Machine-learning estimates, not calculations

4H-SiC, Ni interstitial and the Be_Si substitutional defect on neighbouring sites by surrogate HSE06 -> binding energy for Be_Si(0) + Ni_i(+1) → Be_Si–Ni_i(+1) 2.14 eV
Si-I, vanadium interstitial next to Se at a substitutional site by surrogate HSE06 -> pairing energy ((Se_Si-vanadium_i)[2+] from Se_Si[1+] + vanadium_i[1+], positive = bound) 0.45 eV
wurtzite AlN, N_i interstitial beside sodium on the aluminum site by estimated HSE06 -> pair binding energy at total charge -3 -0.77 eV
monoclinic HfO2, S on the O site beside Li on the Hf site by surrogate HSE06 -> fixed-charge binding energy (q = +5) 6.14 eV
alpha-Al2O3 [R-3c], zirconium in place of one aluminum atom next to an iron atom at an interstitial site by ML-estimated HSE06 -> reaction energy gain for Zr_Al(+1) + Fe_i(+2) → Zr_Al–Fe_i(+3) -0.64 eV
α-quartz SiO2, Si vacancy in the first coordination shell of Ca at a site normally held by Si by ML-predicted HSE06 -> binding energy of the pair in charge state -1 3.53 eV
wurtzite GaN, one Be atom in an interstitial position in the first coordination shell of one Li atom in an interstitial position by ML-HSE06 -> binding energy, neutral complex from neutral partners -0.13 eV
monoclinic ZrO2 [P21/c], N interstitial and one Cr atom in an interstitial position on neighbouring sites by surrogate HSE06 -> complex binding energy, Cr_i(+2) + N_i(0) → Cr_i–N_i(+2) 1.03 eV
zinc-blende GaAs, first-neighbour pair formed by the B_Ga substitutional defect and one Be atom in place of a host Ga atom by estimated HSE06 -> neutral complex dissociation energy -0.07 eV
germanium, Bi_Ge-Zn_Ge pair by ML-HSE06 -> neutral complex dissociation energy 1.55 eV
β-Ga2O3, Cl_O-Cu_Ga complex by estimated HSE06 -> stabilization energy of the pair in Cl_O(+1) + Cu_Ga(+1) → Cl_O–Cu_Ga(+2) 0.34 eV